Surrogate-model predictions

formula; symmetry; system; method; remark; result
WS2; P63/mmc; Cr migration by the interstitial mechanism, bulk 2H, charge 0; surrogate r2SCAN; -; migration barrier 0.85 eV
rhombohedral perovskite lanthanum aluminum oxide; -; Zr-Cu pair (Zr_Al–Cu_La); ML-predicted HSE06; shallow levels aren't counted; (0/-) acceptor level above the valence band 1.58 eV
NiSi2; Fm-3m; Mn migration by the vacancy mechanism, fluorite-type, on Si's site, paired with a vacancy of Si; surrogate r2SCAN; -; migration barrier 1.91 eV
cubic indium sesquioxide; -; Co-W pair (Co_i–W_In); ML-estimated HSE06; -; E_b ((W_In-Co_i) (q = +3) from W_In (q = +3) + Co_i (q = +1) + e⁻, > 0 is attractive) -0.74 eV
beta-gallia; -; Zn-Mo pair (Zn_Ga–Mo_Ga); estimated HSE06; -; E_b ((Mo_Ga-Zn_Ga) (q = 0) from Mo_Ga (q = +1) + Zn_Ga (q = -1), > 0 is attractive) 0.51 eV
hexagonal lanthanum(III) oxide; -; Fe-W pair (Fe_i–W_La); estimated HSE06; -; E_b ((W_La-Fe_i) (q = -3) from W_La (q = -3) + Fe_i (q = 0), > 0 is attractive) 1.34 eV
sinoite (disilicon dinitride oxide); -; Se-Ge pair (Se_O–Ge_Si); ML-predicted HSE06; shallow levels aren't counted; (+/0) donor level above the valence band 0.92 eV
monoclinic hafnium dioxide; P2_1/c; Li-Si pair (Li_i–Si_Hf); ML-estimated HSE06; -; E_b ((Si_Hf-Li_i) (q = -1) from Si_Hf (q = -2) + Li_i (q = +1), > 0 is attractive) 1.45 eV
zircon (ZrSiO4); -; Nb-La pair (Nb_Zr–La_Zr); ML-estimated HSE06; shallow levels aren't counted; (0/-) acceptor level above the valence band 4.12 eV
diamond cubic Si; Fd-3m; Ag on Si's site next to Sn on Si's site; estimated HSE06; -; E_b (E_F at the VBM, > 0 is attractive) 0.34 eV
BAs; F-43m; Nb migration by the vacancy mechanism, zinc-blende, on B's site, paired with a vacancy of B, charge +1; ML-HSE06; -; migration barrier 4.22 eV
monoclinic ZrO2; P21/c; Ta on Zr's site next to Ta on Zr's site; ML-estimated HSE06; -; E_b (neutral pair from neutral constituents, > 0 is attractive) 0.16 eV
GaN; P63mc; Ge migration by the interstitial mechanism, wurtzite, charge 0; ML-predicted HSE06; -; migration barrier 1.17 eV
gallium(III) arsenide; -; Mg-Al pair (Mg_Ga–Al_Ga); surrogate HSE06; -; E_b (neutral pair from neutral constituents, > 0 is attractive) -0.01 eV
indium gallium zinc oxide; P2/m; O-Y pair (O_i–Y_Ga), compositionally ordered alloy; surrogate HSE06; -; E_b ((Y_Ga-O_i) (q = +1) from Y_Ga (q = 0) + O_i (q = +1), > 0 is attractive) 0.35 eV
tetragonal rutile stannic oxide; -; Te-In pair (Te_O–In_Sn); estimated HSE06; -; E_b ((In_Sn-Te_O) (q = +3) from In_Sn (q = -1) + Te_O (q = +4), > 0 is attractive) 2.46 eV
germanium; -; Sb-Cl pair (Sb_Ge–Cl_Ge); ML-HSE06; -; E_b ((Cl_Ge-Sb_Ge) (q = 0) from Cl_Ge (q = -1) + Sb_Ge (q = +1), > 0 is attractive) 1.15 eV
alpha-quartz SiO2; P3221; Hf on Si's site next to interstitial N; ML-HSE06; -; E_b ((Hf_Si-N_i) (q = -1) from Hf_Si (q = 0) + N_i (q = -1), > 0 is attractive) 0.61 eV
4H-SiC; P63mc; As on C's site next to Sc on Si's site; ML-HSE06; -; E_b ((As_C-Sc_Si) (q = 0) from As_C (q = +1) + Sc_Si (q = -1), > 0 is attractive) 0.57 eV
Co; P63/mmc; Sc migration by the vacancy mechanism, hcp, on Co's site, paired with a vacancy of Co; estimated r2SCAN; -; migration barrier 1.07 eV
2H-tungsten(IV) selenide; -; Mn-Te pair (Mn_i–Te_Se); ML-predicted HSE06; -; E_b ((Te_Se-Mn_i) (q = +2) from Te_Se (q = 0) + Mn_i (q = +2), > 0 is attractive) -0.03 eV
ordered In0.5Ga0.5As; P-4m2; interstitial B (B_i) diffusion, ordered zinc-blende, 3+ charge state; ML-HSE06; -; migration barrier 1.24 eV
anatase TiO2; I41/amd; Ca on Ti's site next to interstitial N; surrogate HSE06; -; E_b ((Ca_Ti-N_i) (q = -3) from Ca_Ti (q = -2) + N_i (q = -1), > 0 is attractive) 0.08 eV
C; Fd-3m; In on C's site next to interstitial Cu; ML-predicted HSE06; shallow levels aren't counted; (0/-) acceptor level above the valence band 4.77 eV
aluminium nitride; -; Ge-Cl pair (Ge_Al–Cl_N); estimated HSE06; shallow levels aren't counted; (+/-) transition level above the valence band 5.11 eV
MgO; Fm-3m; Sc on Mg's site next to Zn on Mg's site; ML-estimated HSE06; shallow levels aren't counted; (+/0) donor level above the valence band 5.88 eV
beta-trisilicon tetranitride; P6_3/m; vacancy-Hf pair (V_Si–Hf_Si); ML-estimated HSE06; shallow levels aren't counted; (2-/3-) triple acceptor level above the valence band 3.12 eV
tantalum mononitride; P-6m2; diffusion of N-site Ga via N vacancies, WC-type; estimated r2SCAN; -; migration barrier 4.96 eV
ordered Hf0.5Zr0.5O2; Pc; K-Ca pair (K_i–Ca_Zr), compositionally ordered alloy; estimated HSE06; shallow levels aren't counted; (+/-) transition level above the valence band 1.06 eV
θ-aluminium oxide; -; Si-Nb pair (Si_Al–Nb_Al); estimated HSE06; shallow levels aren't counted; (0/-) acceptor level above the valence band 6.08 eV
molybdenite (molybdenum(IV) sulfide); P6_3/mmc; Sb-Ge pair (Sb_Mo–Ge_Mo); surrogate HSE06; shallow levels aren't counted; (2-/3-) triple acceptor level above the valence band 1.21 eV
gallium(III) phosphide; -; interstitial N (N_i) diffusion, 2+ charge state; surrogate HSE06; -; migration barrier 1.65 eV